Estimated by a model fitted to DFT

* polar orthorhombic HfO2, complex of substitutional Li on the Hf sublattice and W replacing a Hf atom: ML-HSE06 (remark: shallow levels aren't counted) thermodynamic -4/-6 level above the valence band 5.6 eV
* θ-Al2O3, Li atom occupying an Al site paired with substitutional N on the O sublattice: estimated HSE06 (remark: shallow levels aren't counted) +2/+1 level relative to the VBM 1.65 eV